Ir4ScLa2B3 (P-4m2) by ML-r²SCAN -> shear elastic modulus 66 GPa
1L-GaTe supported on VTe2 by ML-r2SCAN+rVV10 with HSE06 band edges (remark: this method failed a lab check) -> electron Schottky barrier 1.21 eV